In place of calculations or measurements, all entries below give a machine-learned model's estimate of what the named method would yield. Some random noise has been added.

Property: total vacancy-dopant binding energy; system: the vacancy-dopant cluster As2CV in Si (Fd-3m) (remark: all defects neutral); surrogate HSE06 value: about 4.1 eV.
For substitutional Br on the Si site as a nearest neighbour of one Sn atom in place of a host Si atom in Si (Fd-3m), the association energy (energy released on pairing, with all species neutral) expected from surrogate HSE06 is about 0.7 eV.
With exchange and correlation described by surrogate r2SCAN+rVV10, the work of separation (relaxed separated slabs minus the joined interface, per unit area, with the impurity on its preferred side) for La(111) deposited over Ti at 12.1 atoms per nm² on CaF2(110) (fluorite structure) (remark: this method failed a lab check: a work of adhesion's change between two substrates) is 0.8 J/m².
With surrogate HSE06, the binding energy (separated minus paired, all defects neutral) for ZnS (F-43m) with Ge substituting for Zn sitting right next to a single Zn vacancy is 4.38 eV.
We report the surrogate r2SCAN interface segregation energy (referenced to the dopant inside the semiconductor, negative if the best interface site attracts it) for the Ta/SiGe(110) interface with the Al_Si substitutional defect (remark: an idealized interface) as -0.9 eV.
Evaluating the work of separation after relaxation for W(110) deposited over 6.9 atoms of F per square nanometre on TiC(110) (rock salt structure) (remark: this method has passed no lab check, and failed one on pairs that react) with surrogate r2SCAN+rVV10 gives 1.46 J/m².
In this work, the interstitial-to-cluster binding energy for the Cr_i defect added to a vacant site bordered by three Sn in substitutional positions in germanium (remark: all defects neutral) at the surrogate HSE06 level is 2.3 eV.
The interfacial segregation energy (energy at the preferred interface site, taking the semiconductor interior as zero) obtained with surrogate r2SCAN for B on a host lattice site where Zn meets Si(110) (remark: an idealized interface) is about -0.3 eV.
The surrogate HSE06 number for the neutral binding energy (referenced to the two isolated neutral defects, positive if pairing is favoured) of a complex of interstitial Cu and a single Co interstitial at nearest-neighbour separation in SnO2 (P42/mnm) is about 0.2 eV.
With exchange and correlation described by surrogate r2SCAN, the relaxed adhesion energy (work per area to split the interface, minimized over which surface keeps the impurity) for the Au(001)-on-rutile-type SnO2(100) interface carrying 1.2e15 atoms/cm² of F (remark: not checked against measurements) is 1.12 J/m2.
Turning to Ag(111) on C49-type TiSi2(111) with H at an areal density of 11.7 nm^-2 between them (remark: this method has passed no lab check, and failed one on pairs that react), the surrogate r2SCAN+rVV10 relaxed work of separation amounts to 1.09 J/m2.
